Rough figures, taken from calculations and perturbed at random

When Zr on the Si sublattice and the C-on-Si substitution on neighbouring sites in α-quartz SiO2 is calculated with approximate HSE06, the ε(0/-1) measured down from the conduction band edge is 1.71 eV.

We ran approximate HSE06 on a complex of Mn substituting for Ga and S replacing a N atom in wurtzite GaN and found that its transition level below conduction band (+1/0) is 1.89 eV.

When Sr in place of one Hf atom paired with Sr on the Hf site in polar orthorhombic HfO2 is calculated with approximate HSE06, the charge transition level (-2/-4) below the conduction band minimum is 4.29 eV.

We ran approximate HSE06 on a C atom occupying an O site next to Zr substituting for Ga in beta-Ga2O3 (remark: C_O–Zr_Ga(+4) has rearranged away from the named sites; C_O–Zr_Ga(+4) may not be converged) and found that its +4/+1 thermodynamic level below the CBM is 2.32 eV.